Machine-learning estimates, not calculations

| formula | method | work of separation [J/m²] |
|---|---|---|
| Fd$\bar{3}$m SrPd$_{2}$(100)/Fm$\bar{3}$m gold(110) junction | ML-r2SCAN+rVV10 | 2.84 |